Machine-learning estimates, not calculations

{"compound": "Pb(001) on MoC(10−11) (tungsten carbide structure)", "method": "ML-estimated r2SCAN+rVV10", "remark": "this method has passed no lab check, and failed one on pairs that react", "interface separation energy [J m-2]": 1.8}
{"compound": "P4₁2₁2 TeO₂(101) with a Fm-3m Co(111) overlayer", "method": "ML-estimated r2SCAN+rVV10", "remark": "this method failed a lab check: work of separation", "work of separation per unit area [J m-2]": 1.5}